According to ML-r2SCAN+rVV10, C16H13MgN2 (P21) has a mh of 7 m_e.
At the ML-r2SCAN+U level, Ac3Th2UCr3O18 (P-31c) shows a mh of 7 m_e.
At the ML-r2SCAN+rVV10 level, tetragonal ordered Y₂HfTe₃.₇₅S₁.₂₅ (I4̄) shows a mh of 0.7 m_e.
According to ML-HSE06 with spin-orbit coupling where it matters, averaged at 300 K, over all directions, orthorhombic SnAg₄Zn₄MgCl₁₆ (Pbam) has a ⟨mh*⟩ (HSE06) of 2.9 m_e.
At the ML-r²SCAN level, Cd2SnSiN4 (Pmn21) shows a mh of 1.1 m_e.
According to ML-r²SCAN, rhombohedral Mg₅I₂O₁₂ (R3̄) has a mh of 9 m_e.
At the ML-r2SCAN+U level, La2TbTiO6 (Cmc21) shows a mh of 15 m_e.
At the ML-r2SCAN+rVV10 level, triclinic C₁₅H₁₀ClFO (P1̄) shows a mh of 8 m_e.
According to ML-r²SCAN, monoclinic TaLaCaSrO₆ (Pc) has a mh of 7 m_e.
According to ML-r²SCAN, orthorhombic AgNbK₄GeO₇ (Pccn) has a mh of 5 m_e.
According to ML-r2SCAN+rVV10, orthorhombic Cs₃SbAs₉P₁₀ (P2₁2₁2₁) has a mh of 4 m_e.
At the ML-HSE06 with spin-orbit coupling where it matters, averaged at 300 K, over all directions level, tetragonal RbF (rubidium fluoride) (P4/nmm) shows a ⟨mh*⟩ (HSE06) of 4 m_e.
According to ML-r2SCAN+rVV10, rhombohedral Li₃SrCuTe₃ (lithium strontium copper telluride) (R3m) has a mh of 0.6 m_e.
According to ML-r²SCAN, orthorhombic CaSr₂Ba₆Cs₆O₁₂ (Pca2₁) has a mh of 2.4 m_e.
At the ML-r²SCAN level, orthorhombic Li₂B₄O₉H₄ (Pbcn) shows a mh of 12 m_e.
At the ML-r²SCAN level, CsK2Bi(VO4)2 (P-3m1) shows a mh of 3 m_e.
According to ML-r²SCAN, monoclinic Mg₃TeO₆ (C2/c) has a mh of 5 m_e.
According to ML-r2SCAN+U+rVV10, cubic Li₆MnCl₈ (lithium manganese chloride) (Fm3̄m) has a mh of 2.8 m_e.
At the ML-r2SCAN+rVV10 level, orthorhombic PaPuNa₄Br₆Cl₆ (Aea2) shows a mh of 33 m_e.
According to ML-r2SCAN+rVV10, hexagonal HgSHBr (P6₃mc) has a mh of 1.6 m_e.
According to ML-r2SCAN+U, trigonal TaCaAsO₆ (P3̄1c) has a mh of 6 m_e.
At the ML-r2SCAN+rVV10 level, triclinic Si₁₁H₁₂ClN₃O (P1̄) shows a mh of 3 m_e.
At the ML-r2SCAN+rVV10 level, Ag2InGaTe2Se2 (C2) shows a mh of 0.6 m_e.
According to ML-r²SCAN, trigonal CdCs₂Ge₃As₄ (P3) has a mh of 1.1 m_e.
According to ML-r2SCAN+rVV10, trigonal PtTe₂O₆F₂ (P3̄) has a mh of 3 m_e.
At the ML-r2SCAN+U level, trigonal MnHfMoO₇ (manganese hafnium molybdenum oxide) (P3̄) shows a mh of 8 m_e.
According to ML-r2SCAN+rVV10, Cs4In2O5 (P-1) has a mh of 11 m_e.
According to ML-HSE06 with spin-orbit coupling where it matters, averaged at 300 K, over all directions, monoclinic In₃Tl₃SiS₈ (Cc) (carriers: holes) has a ⟨mh*⟩ (HSE06) of 1.3 m_e.
At the ML-r²SCAN level, Gd2Zn2O5 (P2/m) shows a mh of 1.5 m_e.
At the ML-r2SCAN+rVV10 level, orthorhombic Sr₃PbS₄ (strontium lead sulfide) (Pmn2₁) shows a mh of 0.6 m_e.
According to ML-r2SCAN+rVV10, ZnInGaTe4 (I-4) has a mh of 0.5 m_e.
At the ML-r2SCAN+U level, SrCaBScO5 (C2) shows a mh of 2.2 m_e.